Output of a DFT surrogate for materials that may not exist (not calculations):

According to ML-DFT (r2SCAN), a neutral Au vacancy in CsNd2AuSe4 (Cmcm) (Au-rich) has a formation energy of 0.8 eV.
According to ML-r2SCAN+rVV10 with HSE06 band edges, the Ba2BiSbO6(10-11)/TiCoSb(100) interface has a VBM of the film relative to the substrate of -1.0 eV.